Estimates for ideal, clean interfaces

{"compound": "Bi2O2Te(103)/RbDyO2(10-14) interface", "method": "ML-estimated r2SCAN+rVV10", "ideal work of separation (W_sep) [J/m²]": 0.8}
{"compound": "Au(001) on ZrSi(210) (FeB structure)", "method": "ML-estimated r2SCAN+rVV10", "remark": "this method has passed no lab check, and failed one on pairs that react", "separation work [J/m²]": 2.68}
{"compound": "HfSiS(001)/AlN(11-20) interface", "method": "ML-estimated r2SCAN+rVV10", "remark": "this method failed a lab check: work of separation", "ideal work of separation (W_sep) [J/m²]": 0.37}
{"compound": "TaO2(110)/ZnGeP2(100) interface", "method": "ML-estimated r2SCAN+rVV10", "remark": "this method failed a lab check: work of separation", "ideal work of separation (W_sep) [J/m²]": 1.01}
{"compound": "P63/mmc AuSn(10-10) on I4/mmm Y2BiO2(103)", "method": "ML-estimated r2SCAN+rVV10", "ideal work of separation (W_sep) [J/m²]": 0.89}
{"compound": "Pnma SrCaSi(001) on R-3c CaCO3(10-14)", "method": "ML-estimated r2SCAN+rVV10", "ideal work of separation (W_sep) [J/m²]": 0.86}
{"compound": "P63/m Nb3S4(10-10) on Fm-3m Co(110)", "method": "ML-estimated r2SCAN+rVV10", "ideal work of separation (W_sep) [J/m²]": 2.17}
{"compound": "P6/mmm LaCu2(0001) on P63/mmc Ti3AlC2(0001)", "method": "ML-estimated r2SCAN+rVV10", "ideal work of separation (W_sep) [J/m²]": 3.85}
{"compound": "F-43m LiZnN(110) on Pnma LaScO3(001)", "method": "ML-estimated r2SCAN+rVV10", "ideal work of separation (W_sep) [J/m²]": 2.19}
{"compound": "Ac(111)/AlN(0001)A interface", "method": "ML-estimated r2SCAN+rVV10", "remark": "this method failed a lab check: work of separation", "ideal work of separation (W_sep) [J/m²]": 2.83}
{"compound": "HfB12(110)/β-W(100) interface", "method": "ML-estimated r2SCAN+rVV10", "ideal work of separation (W_sep) [J/m²]": 5.49}
{"compound": "LuPd(100)/Sr2Ru3O10(100) interface", "method": "ML-estimated r2SCAN+rVV10", "ideal work of separation (W_sep) [J/m²]": 4.84}
{"compound": "TaB(111)/TmAu(110) interface", "method": "ML-estimated r2SCAN+rVV10", "ideal work of separation (W_sep) [J/m²]": 3.06}
{"compound": "KCl(100)/CdAs2O6(10-10) interface", "method": "ML-estimated r2SCAN+rVV10", "ideal work of separation (W_sep) [J/m²]": 0.41}
{"compound": "La(111) on top of Fe2P-structured Pd2Si(0001)", "method": "ML-estimated r2SCAN+rVV10", "remark": "this method has passed no lab check, and failed one on pairs that react", "separation work [J/m²]": 3.05}
{"compound": "F-43m SiC(110) on P42/mnm MgF2(110)", "method": "ML-estimated r2SCAN+rVV10", "ideal work of separation (W_sep) [J/m²]": 1.32}
{"compound": "Sr(001) on top of delafossite-structured PdCoO2(01−11)", "method": "ML-estimated r2SCAN+rVV10", "remark": "this method has passed no lab check, and failed one on pairs that react", "separation work [J/m²]": 2.84}
{"compound": "Cmcm ZrSi2(001) on P4/mmm FePt(100)", "method": "ML-estimated r2SCAN+rVV10", "ideal work of separation (W_sep) [J/m²]": 3.72}
{"compound": "NiSb(0001)/Al4C3(0001) interface", "method": "ML-estimated r2SCAN+rVV10", "remark": "this method failed a lab check: work of separation", "ideal work of separation (W_sep) [J/m²]": 2.39}
{"compound": "Pt3Si(10-1)/Pd3B(001) interface", "method": "ML-estimated r2SCAN+rVV10", "ideal work of separation (W_sep) [J/m²]": 3.62}
{"compound": "fcc Co(111)/Ba2ZnAs2(010) interface", "method": "ML-estimated r2SCAN+rVV10", "remark": "this method failed a lab check: work of separation", "ideal work of separation (W_sep) [J/m²]": 1.29}
{"compound": "Ta(110) on top of TiAl-terminated antiperovskite-structured Ti3AlC(001)", "method": "ML-estimated r2SCAN+rVV10", "remark": "this method has passed no lab check, and failed one on pairs that react", "separation work [J/m²]": 3.58}
{"compound": "LaCu2(10-11)/TaB(001) interface", "method": "ML-estimated r2SCAN+rVV10", "ideal work of separation (W_sep) [J/m²]": 3.09}
{"compound": "Nb3Al2C(100)/La2O2S(0001) interface", "method": "ML-estimated r2SCAN+rVV10", "remark": "this method failed a lab check: work of separation", "ideal work of separation (W_sep) [J/m²]": 1.49}
{"compound": "Mg(10-11)/PtGeSe(010) interface", "method": "ML-estimated r2SCAN+rVV10", "remark": "this method failed a lab check: work of separation", "ideal work of separation (W_sep) [J/m²]": 1.7}
{"compound": "TiPtSn(100)/PtGeSe(010) interface", "method": "ML-estimated r2SCAN+rVV10", "ideal work of separation (W_sep) [J/m²]": 2.1}
{"compound": "P63mc ZnO(10-10) on R-3m SrZrN2(10-14)", "method": "ML-estimated r2SCAN+rVV10", "ideal work of separation (W_sep) [J/m²]": 1.41}
{"compound": "Hf2S(10-10)/TaSe3(10-1) interface", "method": "ML-estimated r2SCAN+rVV10", "ideal work of separation (W_sep) [J/m²]": 1.95}
{"compound": "W5Si3(110)/V5Si3(101) interface", "method": "ML-estimated r2SCAN+rVV10", "ideal work of separation (W_sep) [J/m²]": 4.73}
{"compound": "RuB2(001)/RbLuO2(0001) interface", "method": "ML-estimated r2SCAN+rVV10", "remark": "this method failed a lab check: work of separation", "ideal work of separation (W_sep) [J/m²]": 0.47}
{"compound": "I4/mmm Pt2Si(100) on P4/nmm LaSF(001)", "method": "ML-estimated r2SCAN+rVV10", "remark": "this method failed a lab check: work of separation", "ideal work of separation (W_sep) [J/m²]": 1.2}
{"compound": "SrSn(010)/WC(10-11) interface", "method": "ML-estimated r2SCAN+rVV10", "ideal work of separation (W_sep) [J/m²]": 1.49}